None of the values below was calculated or measured; each is a machine-learned estimate of what the named method would yield. Some random noise has been added.

Using estimated HSE, we find that the total complex binding energy (summed formation energies of the neutral constituents minus that of the neutral cluster) for a vacancy whose nearest neighbours include one B and three Bi in diamond-cubic germanium is 5.1 eV.
Estimated HSE binding energy of the complex (neutral pair from neutral constituents, positive = bound) for a Ta–H defect pair (Taᵢ–H_Ge) in zinc-blende SiGe (F-43m, No. 216, modeled as an ordered alloy): about 2.58 eV.
The pair binding energy (isolated defects minus complex) for neutral pair from neutral constituents that estimated HSE assigns to the (Ag_Si + Al_i) complex in zinc-blende Si0.5Ge0.5 (an ordered alloy) is about 2.9 eV.
In estimated HSE, the interstitial detachment energy (cost of moving the added interstitial far from the cluster, all species neutral) associated with one H atom in an interstitial position bound to a vacancy whose nearest neighbours include four N in α-Ge is about 2.1 eV.
Q: What is the estimated HSE binding energy (neutral pair from neutral constituents, energy released on pairing) for In on Ge's site next to Mn on Si's site in zinc-blende SiGe (F-43m, an ordered alloy)? A: about 0.3 eV.
With the estimated HSE functional, the binding energy of the complex (neutral defects, positive if bound) for a Pd–Pd defect pair (Pd_Ge–Pd_i) in α-Ge works out to 1.59 eV.
With exchange and correlation described by estimated HSE, the interstitial trapping energy for a dopant-vacancy complex of composition C2V in diamond-cubic germanium (Fd3̄m) after capturing the Mo interstitial (remark: all defects neutral) is 4.6 eV.
Question: For vanadium on Ge's site next to interstitial Ru in zinc-blende SiGe (F-43m, an ordered alloy), what is the binding energy (positive if they attract) (between neutral defects) in estimated HSE? Answer: 1.7 eV.
The value we adopt for the estimated HSE E_bind (neutral pair from neutral constituents, positive = bound) of a Mg–S defect pair (MgSi–SSi) in zinc-blende Si0.5Ge0.5 (alloy with ordered site occupancy) is 1.8 eV.
According to estimated HSE, the binding energy (positive if they attract) (between neutral defects) for Ta at an interstitial site adjacent to a Ta substitutional in α-germanium equals 1.9 eV.
